formula & symmetry & method & result \\
\hline
FeZrNi$_3$ intermetallic & #150 & ML-r2SCAN meta-GGA & current spin polarisation P 33 % \\
Be2PtAl3 & R32 & ML-r2SCAN meta-GGA & cohesion energy 4.43 eV per atom \\
InCu$_2$GaAl intermetallic & #44 & ML-r2SCAN meta-GGA & average interband ε₂ between 800 and 2500 nm 37.3 \\
C$_2$H$_8$INS & #14 & ML-r²SCAN shifted to the HSE06 gap & ideal solar cell efficiency for a 0.5 μm thick absorber with direct absorption only 0.0 % \\